Calculated results with some random noise added

β-Ga$_2$O$_3$, C$_\text{O}$-Ga$_\text{i}$ complex by approximate HSE06 (remark: C_O–Ga_i(+7) may not be converged; C_O(+5) may not be converged) => association energy (Fermi level at the host's own trapped hole's level, isolated defects minus complex) -2.9 eV
zinc blende GaAs (F$\bar{4}$3m), In$_\text{Ga}$-Mg$_\text{Ga}$ complex by approximate HSE06 => association energy (In$_\text{Ga}^{0}$ + Mg$_\text{Ga}^{-}$ ⇌ (In$_\text{Ga}$–Mg$_\text{Ga}$)$^{-}$, isolated defects minus complex) -0.07 eV
wurtzite GaN (P63mc), Ge on Ga's site next to Li on Ga's site by approximate HSE06 => association energy (neutral defects, isolated defects minus complex) 2.98 eV
diamond cubic Si (Fd-3m), Ge on Si's site next to interstitial F by approximate HSE06 => association energy (Ge$_\text{Si}^{0}$ + F$_\text{i}^{+}$ ⇌ (Ge$_\text{Si}$–F$_\text{i}$)$^{+}$, isolated defects minus complex) 0.27 eV
alpha-Al2O3 (R-3c), Ca on Al's site next to a vacancy of Al by approximate HSE06 (remark: Ca_Al–v_Al(0) can rearrange into a lower defect; Ca_Al–v_Al can rearrange into a lower defect; v_Al can rearrange into a lower defect) => association energy (neutral defects, isolated defects minus complex) 1.13 eV
rutile (TiO$_2$), Ga$_\text{Ti}$-Ga$_\text{Ti}$ complex by approximate HSE06 (remark: sensitive to the host's soft mode; Ga_Ti–Ga_Ti can rearrange into a lower defect) => association energy (Ga$_\text{Ti}^{0}$ + Ga$_\text{Ti}^{0}$ ⇌ (Ga$_\text{Ti}$–Ga$_\text{Ti}$)$^{0}$, isolated defects minus complex) 0.24 eV
zinc blende SiGe (F$\bar{4}$3m), P$_\text{Si}$-P$_\text{Si}$ complex, atomically ordered alloy by approximate HSE06 (remark: P_Si–P_Si(+2) can rearrange into a lower defect; P_Si–P_Si can rearrange into a lower defect; P_Si(+1) can rearrange into a lower defect) => association energy (Fermi energy at the valence band edge, isolated defects minus complex) 0.09 eV
monoclinic HfO$_2$ (P2$_1$/c), F$_\text{O}$-Y$_\text{Hf}$ complex by approximate HSE06 (remark: the host may rearrange around Y_Hf(+1)) => association energy (Fermi level at the host's own trapped hole's level, isolated defects minus complex) 0.09 eV
hexagonal La$_2$O$_3$ (P$\bar{3}$m1), Ge$_\text{La}$-Zr$_\text{La}$ complex by approximate HSE06 (remark: the host may rearrange around Ge_La–Zr_La(+3)) => association energy (Fermi level at the host's own trapped hole's level, isolated defects minus complex) 0.48 eV
bixbyite In2O3 (Ia-3), Ga on In's site next to N on O's site by approximate HSE06 => association energy (Fermi energy at the conduction band edge, isolated defects minus complex) 0.04 eV
monoclinic ZrO2 (P21/c), Sr on Zr's site next to Y on Zr's site by approximate HSE06 (remark: the host may rearrange around Sr_Zr–Y_Zr(0); the host may rearrange around Sr_Zr(0)) => association energy (neutral defects, isolated defects minus complex) 0.93 eV
sphalerite ZnTe, Al$_\text{Zn}$-P$_\text{Te}$ complex by approximate HSE06 => association energy (Fermi energy at mid-gap, isolated defects minus complex) 0.39 eV
C (Fd$\bar{3}$m), As$_\text{C}$-C$_\text{i}$ complex by approximate HSE06 => association energy (As$_\text{C}^{+}$ + C$_\text{i}^{0}$ ⇌ (As$_\text{C}$–C$_\text{i}$)$^{+}$, isolated defects minus complex) 1.47 eV
cubic GaSb, Be$_\text{Ga}$-Be$_\text{Ga}$ complex by approximate HSE06 => association energy (Be$_\text{Ga}^{-}$ + Be$_\text{Ga}^{-}$ ⇌ (Be$_\text{Ga}$–Be$_\text{Ga}$)$^{2-}$, isolated defects minus complex) -0.14 eV
3C-GaP, S$_\text{P}$-V$_\text{Ga}$ complex by approximate HSE06 (remark: v_Ga can rearrange into a lower defect) => association energy (Fermi energy at the valence band edge, isolated defects minus complex) 0.45 eV
alpha-quartz SiO$_2$, C$_\text{Si}$-Sn$_\text{Si}$ complex by approximate HSE06 => association energy (C$_\text{Si}^{0}$ + Sn$_\text{Si}^{0}$ ⇌ (C$_\text{Si}$–Sn$_\text{Si}$)$^{0}$, isolated defects minus complex) 0.01 eV
2H-AlN, Ca$_\text{Al}$-Ge$_\text{Al}$ complex by approximate HSE06 => association energy (Fermi energy at the valence band edge, isolated defects minus complex) -0.24 eV
HfZrO$_4$ (Pc), La$_\text{Zr}$-N$_\text{O}$ complex, atomically ordered alloy by approximate HSE06 (remark: the host may rearrange around La_Zr–N_O(+6); La_Zr–N_O(+6) may not be converged; the host may rearrange around La_Zr(+1); the host may rearrange around N_O(+5); N_O(+5) may not be converged) => association energy (La$_\text{Zr}^{+}$ + N$_\text{O}^{5+}$ ⇌ (La$_\text{Zr}$–N$_\text{O}$)$^{6+}$, isolated defects minus complex) 1.31 eV
wurtzite ZnO (P6$_3$mc), Ag$_\text{Zn}$-V$_\text{Zn}$ complex by approximate HSE06 => association energy (Ag$_\text{Zn}^{0}$ + V$_\text{Zn}^{+}$ ⇌ (Ag$_\text{Zn}$–V$_\text{Zn}$)$^{+}$, isolated defects minus complex) 1.06 eV
β-Si$_3$N$_4$ (P6$_3$/m), Al$_\text{Si}$-H$_\text{i}$ complex by approximate HSE06 => association energy (Al$_\text{Si}^{-}$ + H$_\text{i}^{+}$ ⇌ (Al$_\text{Si}$–H$_\text{i}$)$^{0}$, isolated defects minus complex) 1.05 eV
4H-SiC, Cl$_\text{C}$-V$_\text{Si}$ complex by approximate HSE06 (remark: v_Si can rearrange into a lower defect) => association energy (Cl$_\text{C}^{2+}$ + V$_\text{Si}^{-}$ ⇌ (Cl$_\text{C}$–V$_\text{Si}$)$^{+}$, isolated defects minus complex) 5.35 eV
B1 MgO, Al$_\text{Mg}$-Ti$_\text{Mg}$ complex by approximate HSE06 => association energy (Al$_\text{Mg}^{+}$ + Ti$_\text{Mg}^{0}$ ⇌ (Al$_\text{Mg}$–Ti$_\text{Mg}$)$^{+}$, isolated defects minus complex) 0.21 eV
sphalerite-type CdTe, In$_\text{Cd}$-V$_\text{Cd}$ complex by approximate HSE06 => association energy (In$_\text{Cd}^{+}$ + V$_\text{Cd}^{2-}$ ⇌ (In$_\text{Cd}$–V$_\text{Cd}$)$^{-}$, isolated defects minus complex) 0.71 eV
hafnon (HfSiO$_4$), La$_\text{Hf}$-La$_\text{Hf}$ complex by approximate HSE06 => association energy (La$_\text{Hf}^{-}$ + La$_\text{Hf}^{-}$ ⇌ (La$_\text{Hf}$–La$_\text{Hf}$)$^{2-}$, isolated defects minus complex) -0.33 eV
diamond-cubic Ge (Fd$\bar{3}$m), Al$_\text{Ge}$-In$_\text{Ge}$ complex by approximate HSE06 => association energy (neutral defects, isolated defects minus complex) -0.02 eV
cuprite Cu$_2$O, Cl$_\text{O}$-V$_\text{O}$ complex by approximate HSE06 => association energy (Cl$_\text{O}^{+}$ + V$_\text{O}^{0}$ ⇌ (Cl$_\text{O}$–V$_\text{O}$)$^{+}$, isolated defects minus complex) 0.38 eV
cubic Y2O3 (Ia-3), Si on Y's site next to interstitial H by approximate HSE06 => association energy (neutral defects, isolated defects minus complex) 3.21 eV